Values estimated by a neural network for real and hypothetical materials

ML-r²SCAN run on WNi12 [Im-3] finished: room-temperature resistivity = 27.8 micro-ohm cm
ML-r²SCAN run on monoclinic Mg2NiH4, for T = 300 K finished: lattice thermal conductivity without isotope scattering = 3.18 W m-1 K-1
ML-r²SCAN run on Li6V3Ni4AgO16 [R3c] finished: electron effective mass m* = 6.0 m₀
ML-r2SCAN+rVV10, without spin-orbit coupling, over all directions run on SnTe2 (tin telluride) [Fdd2] finished: electron effective mass m* = 0.81 m₀